YMo2N3 (Cmcm); ML-r2SCAN; abs. cross section per particle volume (small sphere in water, 400–700 nm) 12.1 μm²/μm³
Sc₆SiN₂S₃ (C2/m); ML-r2SCAN; abs. cross section per particle volume (small sphere in water, 400–700 nm) 18.6 μm²/μm³